RbNaGa₂Cl₈ (space group No. 148) was studied in ML-r2SCAN+rVV10, where its effective mass of electrons equals 0.56 m_e. P63/mmc Dy(10-10) on C2/c MgGeO3(110) was studied in ML-r2SCAN+rVV10 with HSE06 band edges (remark: this method failed a lab check; 4f levels left out), where its Schottky barrier Φn equals 0.27 eV.